| Compound | Functional | Remark | Formation energy [eV/atom] |
|---|---|---|---|
| amorphous As48Ge35Se17 | ML-r2SCAN+rVV10 | a learned potential made the glass | 0.03 |
| non-crystalline 73BaO-27MgO (mol%) | ML-r2SCAN+rVV10 | a learned potential made the glass | -2.80 |
| non-crystalline Si34B19C4H43 (mass density 1.777 g cm⁻³) | ML-r2SCAN+rVV10 | a learned potential made the glass | 0.11 |
| non-crystalline 49.3Bi2O3-50.7GeO2 (mol%) | ML-r2SCAN+rVV10 | a learned potential made the glass | -1.49 |
| amorphous Sb71Nb25Zr4 oxide | ML-r2SCAN+rVV10 | a learned potential made the glass | -1.86 |
| amorphous Mg56Si44 oxide | ML-r2SCAN+rVV10 | a learned potential made the glass | -3.00 |
| non-crystalline P69N24Hf7 (mass density 2.803 g cm⁻³) | ML-r2SCAN+rVV10 | a learned potential made the glass | -0.26 |
| non-crystalline 15.6In2O3-30.1GeO2-30.1ZnO-24.3SnO2 (mol%) | ML-r2SCAN+rVV10 | a learned potential made the glass | -1.73 |
| amorphous Co52Fe32Al10Si6 | ML-DFT (r2SCAN) | a learned potential made the glass | -0.05 |
| amorphous Si61Mo34Lu5 oxide | ML-r2SCAN+rVV10 | a learned potential made the glass | -2.74 |
| non-crystalline Sb33Ga17Se44S6 | ML-r2SCAN+rVV10 | a learned potential made the glass | -0.32 |
| amorphous Hf76Pb24 oxide | ML-r2SCAN+rVV10 | a learned potential made the glass | -3.27 |
| non-crystalline Ge24In57Se19 | ML-r2SCAN+rVV10 | a learned potential made the glass | -0.13 |
| amorphous Si16S56Se28 | ML-r2SCAN+rVV10 | a learned potential made the glass | -0.22 |
| amorphous Si56Ti28Fe9O7 at 2.424 g/cm³ | ML-r2SCAN+rVV10 | a learned potential made the glass | -0.39 |
| non-crystalline Mg84H16 (mass density 2.285 g cm⁻³) | ML-r2SCAN+rVV10 | a learned potential made the glass | 0.08 |
| non-crystalline 66.3SiO2-28.4SrO-5.3P2O5 (mol%) | ML-r2SCAN+rVV10 | a learned potential made the glass | -3.04 |
| amorphous Al5Se50Te45 | ML-r2SCAN+rVV10 | a learned potential made the glass | 0.02 |
| amorphous Ti84P16 | ML-DFT (r2SCAN) | a learned potential made the glass | -0.38 |
| non-crystalline 34.2Al2O3-65.8ZnO (mol%) | ML-r2SCAN+rVV10 | a learned potential made the glass | -2.49 |
| non-crystalline Hf0.62Mg0.2Si0.18O0.72N0.72 | ML-r2SCAN+rVV10 | a learned potential made the glass | -2.45 |
| non-crystalline silicon germanium boron calcium oxynitride (Ge/(Si+Ge+B+Ca) = 0.17, B/(Si+Ge+B+Ca) = 0.11, Ca/(Si+Ge+B+Ca) = 0.1, N/(N+O) = 0.55) | ML-r2SCAN+rVV10 | a learned potential made the glass | -1.71 |
| amorphous Y57Zr30Ta13 oxide | ML-r2SCAN+rVV10 | a learned potential made the glass | -3.71 |
| non-crystalline 73.7HfO2-7.8Ta2O5-14.5ZrO2-3.9Al2O3 (mol%) | ML-r2SCAN+rVV10 | a learned potential made the glass | -3.59 |
| non-crystalline 36.1Ta2O5-35.4TiO2-15WO3-13.6ZrO2 (mol%) | ML-r2SCAN+rVV10 | a learned potential made the glass | -3.04 |
| amorphous Ti92Co8 oxide | ML-r2SCAN+rVV10 | a learned potential made the glass | -3.19 |
| non-crystalline 63.6ZrO2-15.6Al2O3-20.8HfO2 (mol%) | ML-r2SCAN+rVV10 | a learned potential made the glass | -3.57 |
| non-crystalline Ge27Si16Te57 | ML-r2SCAN+rVV10 | a learned potential made the glass | 0.06 |
| non-crystalline 60.1SiO2-25.9In2O3-14Ga2O3 (mol%) | ML-r2SCAN+rVV10 | a learned potential made the glass | -2.35 |
| non-crystalline Ba0.69Al0.31O0.84N0.21 | ML-r2SCAN+rVV10 | a learned potential made the glass | -2.59 |
| amorphous Ge38Si32Al30 oxide | ML-r2SCAN+rVV10 | a learned potential made the glass | -2.50 |
| non-crystalline 58.9Y2O3-28Bi2O3-13.1GeO2 (mol%) | ML-r2SCAN+rVV10 | a learned potential made the glass | -2.95 |